Estimated by a model fitted to DFT

cubic ZrIr3(100)/hexagonal VB2(10-11) stack | ML-r2SCAN+rVV10 | work of separation: 4.7 J/m²
cubic TbHg(110)/cubic CdSe(110) stack | ML-r2SCAN+rVV10 (remark: this method failed a lab check: work of separation) | work of separation: 1.47 J/m²
Al(111)/Sn-terminated Ti2SnC(0001) (211 MAX type) | ML-r2SCAN+rVV10 (remark: this method has passed no lab check, and failed one on pairs that react) | work of separation: 1.72 J/m²
tetragonal Ta2Ni(110)/cubic Ta(110) stack | ML-r2SCAN+rVV10 | work of separation: 5.1 J/m²